ML-r²SCAN gives Ca2Be3Al4Bi4O17 (I4/mmm) a hole effective mass of 1.54 m_e.
ML-r2SCAN+rVV10 predicts that a monoclinic Pb2Cs2Se3(100) slab (C2/c) has a surface formation energy of 0.24 J/m².
ML-r2SCAN with HSE06 band edges predicts that Al_Zr in rhombohedral ZrMgN2 (R-3m) (remark: further charges may be stable) has a transition level ε(-/0) measured from the VBM of 0.05 eV.
an ML model of the study of adsorption in HSE06 (starting from r2SCAN's structures) predicts that the (10-10) surface of Sc12AlGaTe2Se2 (P-62m) has a HSE06 ΔE_ads(H) of -1.37 eV.